* Tb4Mg4Zn3Ga in P-31m, (0001) surface plane: ML-RPBE energy of hydrogen adsorption with the revised Perdew–Burke–Ernzerhof (RPBE) functional -0.51 eV